Task: estimate the ML-r2SCAN+rVV10 shifted to the HSE06 gap result for K<sub>2</sub>MgBr<sub>2</sub>I<sub>2</sub> (space group I4/mmm, No. 139).
Answer: E<sub>onset</sub> (direct absorption, α = 10/μm) 5.52 eV

Q: What does ML-r2SCAN meta-GGA give for Sr<sub>6</sub>HoSc(BO<sub>3</sub>)<sub>6</sub> (space group R-3, No. 148)?
A: The first-moment Debye temperature is 897 K.

Task: estimate the ML-r2SCAN+rVV10 result for HfFe3Ag2As4 (space group P4/nmm).
Answer: average interband contribution to Im(ε) in the 800–2500 nm range 32.8

Q: What does ML-r2SCAN+rVV10 give for the (100) facet of BeSi<sub>2</sub>As<sub>2</sub> (space group I-4m2, No. 119)?
A: The estimated E<sub>g</sub>,surf is 0.28 eV.

Task: estimate the ML-GW (G0W0@r2SCAN) result for ZnZrN<sub>2</sub> (space group R-3m, No. 166).
Answer: estimated band gap with SOC 2.50 eV

Q: What does ML-r2SCAN meta-GGA give for Ba<sub>3</sub>Al<sub>4</sub>Mg (space group P4/mmm, No. 123)?
A: The atomic volume is 32.6 Å³ per atom.

Q: What does ML-r2SCAN+rVV10 with HSE06 band edges give for the TiO<sub>2</sub>(112) [I4<sub>1</sub>/amd]/tetragonal AlInAs<sub>2</sub>(100) [zincblende (110)] heterointerface?
A: The barrier height for electrons going from AlInAs<sub>2</sub> to TiO<sub>2</sub> is -0.86 eV.

Task: estimate the ML-r2SCAN meta-GGA result for Ca<sub>2</sub>RuP<sub>4</sub> (space group P2<sub>1</sub>/c, No. 14).
Answer: estimated rate of change of the minimum vertical gap with the natural logarithm of volume 0.63 eV